Task: estimate the ML-DFT-r2SCAN result for InAl$_3$AsP$_3$ (space group P2$_1$).
Answer: high-frequency dielectric constant ε$_∞$ (r2SCAN) 8

Q: What does ML-DFT-r2SCAN give for SnZnAg$_5$ (space group C2/c)?
A: The bulk modulus B is 90 GPa.

Q: What does ML-r²SCAN+rVV10 give for Ga$_3$Se$_4$ (space group Pnma)?
A: The average electron effective mass is 0.6 m0.

Q: What does ML-DFT-r2SCAN give for Rh$_3$MgSr$_3$ (space group Cmcm)?
A: The unscreened plasma frequency is 2.7 eV.